Surrogate-model predictions

Crystal & Method & Work of separation [J/m²] \\
\hline
Cr3C2(001) covered by CrB4(101) & surrogate r2SCAN+rVV10 & 4.56 \\
PdGa(100) covered by CoSi2(110) & surrogate r2SCAN+rVV10 & 2.48 \\